Output of a DFT surrogate for materials that may not exist (not simulated directly).

ML-r2SCAN predicts that the (201) surface of tetragonal Nb7Al9 in P4/mmm has a surface energy of 1.9 J/m2.